Predictions of a model fitted to DFT (not simulated directly):

ML-HSE predicts that a N antisite on the Si site (N_{Si}) in Si2(PdN2)N2 in Aea2 (remark: further charges may be stable) has a (0/−) defect level above the top of the valence band of 1.6 eV. ML-r2SCAN+rVV10 with HSE06 band edges gives a film of Ir(111) on Li2O(110) an n-type Schottky barrier of 4.1 eV. ML-r2SCAN+rVV10 predicts that a film of Pnnm InS(100) on Fd-3m Ca2Nb2O7(110) (remark: this method failed a lab check) has a work of separation per unit area of 0.4 J m-2. ML-r2SCAN with HSE06's shift predicts that amorphous Si41B31Zr28 oxide (remark: a learned potential made the glass; this method failed a lab check) has an estimated optical band gap Eg from the Tauc plot of 5.8 eV. ML-r2SCAN+rVV10 predicts that the (0 0 1) facet of Sn2GeTeSe4 in P21/m has a surface energy of 0.2 J m-2. ML-r2SCAN+U predicts that SrAsMo2O8 in I-4 has an estimated energy gap of 1.3 eV. ML-r²SCAN gives a neutral Al vacancy (V_{Al}) in AgAlO2 (silver aluminate) in R3m (Al-rich) a defect formation energy of 11.5 eV. an ML model of the study of adsorption in HSE06 (starting from r2SCAN's structures) gives the (0001) facet of Mg2Ir3Fe in R-3m a CO adsorption energy (HSE06) of -2.4 eV. ML-HSE06 + spin-orbit coupling predicts that Cd0.5625Mg0.4375Se0.6875Te0.3125/In0.75Al0.25As0.375P0.625 on In0.5Al0.5Sb(001) (remark: this method failed a lab check) has a VBM of Cd0.5625Mg0.4375Se0.6875Te0.3125 relative to In0.75Al0.25As0.375P0.625 of -0.6 eV. ML-r2SCAN+rVV10 gives the Ru(11-20)–1L WSSe (S side down) interface a Wad (unrelaxed) of 1.8 J m-2. ML-r²SCAN gives the Sb–O antisite pair in O3Sb in Cmcm (charge: 0) a ΔE for site exchange of a nearby atom pair of 6.6 eV. ML-r2SCAN with HSE06 band edges gives a Rh3Te2 contact to Ge(111) (remark: this method failed a lab check) an n-type Schottky barrier of 0.7 eV. ML-r²SCAN gives LiBr in Fm-3m an ion-clamped dielectric constant of 3.2. ML-r2SCAN with HSE06 band edges gives an ErAu contact to Si(110) (remark: this method failed a lab check; 4f levels left out) an n-type Schottky barrier of 0.4 eV. ML-RPBE gives the (10-17) surface of YZrN2 in R-3m a H adsorption energy (RPBE) of -0.6 eV. ML-r²SCAN predicts that Fe6CoIr in Cmmm has a plasma frequency of 5.1 eV.